Machine-learning estimates for known or invented materials.

Calculations on P-3m1 CaMg2Sb2(0001) on Pnma SrCaSi(100) with ML-r²SCAN+rVV10 with HSE06 band edges yield a valence offset (film less substrate) of -0.13 eV.
Calculations on CaGeN2(110) with a BaSi2O5(100) overlayer, fit 2 with ML-r²SCAN+rVV10 (remark: this method failed a lab check) yield a work of separation of 0.81 J/m².